Estimates for ideal, clean interfaces

According to ML-predicted r2SCAN+rVV10, P6/mmm VB2(10-11) on Fm-3m Na2Se(111) (remark: this method failed a lab check: work of separation) has an ideal work of separation (W_sep) of 0.59 J m⁻².
According to ML-predicted r2SCAN+rVV10, Pm-3m SrTiO3(100) on I41/amd ThCl4(001) has an ideal work of separation (W_sep) of 0.95 J m⁻².
At the ML-predicted r2SCAN+rVV10 level, TcP3 (100) [Pnma] covered by LuRh2 (111) [Fd-3m] (remark: this method failed a lab check: work of separation) shows an ideal work of separation (W_sep) of 3.52 J m⁻².
At the ML-predicted r2SCAN+rVV10 level, P63/mmc ZrNi3(0001) on Pm-3m VIr3(111) shows an ideal work of separation (W_sep) of 5.69 J m⁻².
At the ML-predicted r2SCAN+rVV10 level, P-3m1 SrMg2As2(10-11) on P42/mnm GeO2(110) shows an ideal work of separation (W_sep) of 0.79 J m⁻².
According to ML-predicted r2SCAN+rVV10, TbMg (100) [Pm-3m] covered by WC (10-10) [P-6m2] has an ideal work of separation (W_sep) of 3.9 J m⁻².
According to ML-predicted r2SCAN+rVV10, C2/c Pd5B2(201) on R-3m PtCoO2(11-20) has an ideal work of separation (W_sep) of 2.46 J m⁻².
At the ML-predicted r2SCAN+rVV10 level, SrMg2As2 (0001) [P-3m1] covered by SnSb2Te4 (0001) [R-3m] shows an ideal work of separation (W_sep) of 0.55 J m⁻².
According to ML-predicted r2SCAN+rVV10, R-3m LiPb(10-11) on P63/mmc RhTe(10-11) has an ideal work of separation (W_sep) of 1.76 J m⁻².
According to ML-predicted r2SCAN+rVV10, P6222 NbSi2(0001) on Pm-3m LaMg(111) has an ideal work of separation (W_sep) of 2.43 J m⁻².
At the ML-predicted r2SCAN+rVV10 level, Fm-3m Ac(100) on Pm-3m TmIn3(100) shows an ideal work of separation (W_sep) of 1.92 J m⁻².
At the ML-predicted r2SCAN+rVV10 level, Zr2Ni (101) [I4/mcm] covered by CaAg (010) [Cmcm] shows an ideal work of separation (W_sep) of 1.77 J m⁻².